Estimates from a network trained on simulations (not calculations):

ML-r2SCAN+rVV10 predicts that a-(Y2O3)0.446(Sc2O3)0.207(ZrO2)0.248(HfO2)0.099 (remark: a learned potential made the glass) has a dens. of 5.22 g/cm^3. ML-r2SCAN+rVV10 gives Bi57Ga5Nb38 metallic glass (remark: a learned potential made the glass) a dens. of 8.73 g/cm^3. ML-DFT-r2SCAN gives Cu25Fe25P33Zr17 metallic glass (remark: a learned potential made the glass) a dens. of 6.54 g/cm^3. ML-r2SCAN+rVV10 gives a-As17Ge34Se49 (remark: a learned potential made the glass) a dens. of 4.55 g/cm^3. ML-r2SCAN+rVV10 predicts that a-Ge34Sb9Si20Te37 (remark: a learned potential made the glass) has a dens. of 4.98 g/cm^3. ML-r2SCAN+rVV10 gives amorphous Al50Si35Hf15 oxide (remark: a learned potential made the glass) a dens. of 3.86 g/cm^3. ML-r2SCAN+rVV10 gives a-Sn0.69Zn0.19Ga0.12O1.75 (remark: a learned potential made the glass) a dens. of 6.34 g/cm^3. ML-r2SCAN+rVV10 predicts that a-Zn0.55Ge0.26W0.14Al0.05O1.565 (remark: a learned potential made the glass) has a dens. of 5.40 g/cm^3. ML-r2SCAN+rVV10 gives amorphous Ti47La29Ge24 oxide (remark: a learned potential made the glass) a dens. of 4.83 g/cm^3. ML-r2SCAN+rVV10 gives a-In0.41Si0.33La0.26O1.665 (remark: a learned potential made the glass) a dens. of 5.36 g/cm^3. ML-r2SCAN+rVV10 predicts that a-Si0.39Al0.34Mg0.19Ca0.08OxNy (N/(N+O) = 0.25) (remark: a learned potential made the glass) has a dens. of 2.89 g/cm^3. ML-r2SCAN+rVV10 gives a-Lu15S10Te75 (remark: a learned potential made the glass) a dens. of 5.93 g/cm^3. ML-DFT-r2SCAN gives Cu15Mo5Ti42Zr38 metallic glass (remark: a learned potential made the glass) a dens. of 6.16 g/cm^3. ML-r2SCAN+rVV10 gives a-As21Ge42Te37 (remark: a learned potential made the glass) a dens. of 5.34 g/cm^3. ML-r2SCAN+rVV10 predicts that a-As24Ge20S33Se23 (remark: a learned potential made the glass) has a dens. of 3.63 g/cm^3. ML-DFT-r2SCAN gives Al30Co43W27 metallic glass (remark: a learned potential made the glass) a dens. of 10.54 g/cm^3.